# Predictions of a model fitted to DFT for known or invented materials (not simulated directly)

Pt3Sn(111) on HfO2(100) (polar orthorhombic hafnia structure)
functional: ML-r2SCAN+rVV10
remark: this method failed a lab check
ideal work of separation (W_sep): 1.0 J m-2

titanium aluminide (101) coating on potassium bromide (110)
functional: ML-r2SCAN+rVV10
remark: this method failed a lab check
ideal work of separation (W_sep): 0.5 J m-2

zinc (0001) coating on Pb-terminated lead titanate (100)
functional: ML-r2SCAN+rVV10
remark: this method failed a lab check
ideal work of separation (W_sep): 0.6 J m-2

sodium (110) coating on dimolybdenum nitride (100)
functional: ML-r2SCAN+rVV10
remark: this method failed a lab check
ideal work of separation (W_sep): 1.2 J m-2

Ga(010) on Y2Si2O7(111) (thortveitite structure)
functional: ML-r2SCAN+rVV10
remark: this method failed a lab check
ideal work of separation (W_sep): 0.7 J m-2

titanium nitride (001) coating on nickel germanide (011)
functional: ML-r2SCAN+rVV10
remark: this method failed a lab check
ideal work of separation (W_sep): 1.4 J m-2

yttrium (0001) coating on B-terminated tantalum diboride (0001)
functional: ML-r2SCAN+rVV10
remark: this method failed a lab check
ideal work of separation (W_sep): 4.6 J m-2

chromium (110) coating on PdCoO2 (01−12)
functional: ML-r2SCAN+rVV10
remark: this method failed a lab check
ideal work of separation (W_sep): 3.5 J m-2

tantalum (110) coating on Hf-terminated strontium hafnate (010)
functional: ML-r2SCAN+rVV10
remark: this method failed a lab check
ideal work of separation (W_sep): 1.9 J m-2

aluminum (111) coating on niobium monoboride (111)
functional: ML-r2SCAN+rVV10
remark: this method failed a lab check
ideal work of separation (W_sep): 3.2 J m-2

Bi(0001) on Sc2Si2O7(110) (thortveitite structure)
functional: ML-r2SCAN+rVV10
remark: this method failed a lab check
ideal work of separation (W_sep): 0.3 J m-2

Os(0001) on Ti-ended Ti2GaC(0001) (211 MAX structure)
functional: ML-r2SCAN+rVV10
remark: this method failed a lab check
ideal work of separation (W_sep): 6.1 J m-2

Os(0001) on ZrO2(100) (polar orthorhombic hafnia structure)
functional: ML-r2SCAN+rVV10
remark: this method failed a lab check
ideal work of separation (W_sep): 1.8 J m-2

potassium (110) coating on vanadium disilicide (11−21)
functional: ML-r2SCAN+rVV10
remark: this method failed a lab check
ideal work of separation (W_sep): 0.9 J m-2

W(110) on CaMoO4(112) (scheelite structure)
functional: ML-r2SCAN+rVV10
remark: this method failed a lab check
ideal work of separation (W_sep): 1.5 J m-2

chromium (110) coating on lithium metasilicate (100)
functional: ML-r2SCAN+rVV10
remark: this method failed a lab check
ideal work of separation (W_sep): 0.7 J m-2